Machine-learned estimates follow: all values approximate what the named method would give, and none is a calculation or measurement. Some random noise has been added.

In the case of an interface between Cr₃Ge and SiGe (001) containing interstitial aluminum (remark: an idealized interface), the segregation energy (dopant energy at the best interface site minus that inside the semiconductor) from surrogate r2SCAN meta-GGA is -2.9 eV.
In surrogate r2SCAN meta-GGA, the bulk-to-interface segregation energy associated with the a-Al₂O₃/Si (001) interface with phosphorus substituting for Si (remark: an idealized interface; a learned potential made the glass) is about -0.9 eV.
Using surrogate r2SCAN meta-GGA, we find that the best-site segregation energy (interface minus semiconductor interior) for substitutional aluminum at the interface that Si (110) forms with HfRu (remark: an idealized interface) is -1.3 eV.
The predicted segregation energy per atom (most stable interface position minus a position inside the semiconductor) for an extra titanium atom between lattice sites at the buried interface of Pt (fcc)-covered Ge (001) (remark: an idealized interface), using surrogate r2SCAN meta-GGA, is about -2.8 eV.
Density functional theory with surrogate r2SCAN meta-GGA puts the energy of segregation (dopant at the optimal interface site minus dopant in the semiconductor) for gallium on a host lattice site at the boundary between SiGe (001) and a film of a-Al₀.₆Hf₀.₄O₁.₇ (remark: an idealized interface; a learned potential made the glass) at -0.1 eV.
